According to ML-r2SCAN meta-GGA, the (10-12) surface of Ti7Be2TlSnC8 [P3m1] has an E_surf of 1.8 J/m2.

At the ML-r2SCAN+rVV10 level, the F₉OP (100) surface [#14] shows an E_surf of 0.1 J/m2.

According to ML-HSE06 hybrid DFT, Si substituting for B in B₂Ba₂O₆Zn [#166] (remark: further charges may be stable) has a (+/0) level relative to the valence band maximum of 3.2 eV.

At the ML-r2SCAN+rVV10 level, CaZrO₃(001) (orthorhombic perovskite type) with a Cd(0001) overlayer (remark: this method failed a lab check) shows an ideal work of separation of 0.6 J/m2.